Within ML-DFT (r2SCAN), Sr4Mg3Sb4H4O15 (space group P21) is found to have a highest phonon frequency of 3101 cm-1.

Within ML-DFT (r2SCAN), CuBaGe4O10 (space group P4/ncc) (at 300 K) is found to have a lattice thermal conductivity (c) of 0.93 W/(m K).

Zr3Ca3Si2Ge4O21 (space group C2) was studied in ML-DFT (r2SCAN), where its r2SCAN gap without the coupling equals 4.93 eV.

Within ML-DFT (r2SCAN), Al3Nb4La9P2C10 (space group Fd-3m) is found to have a reflectance (650 nm) of 41.9 %.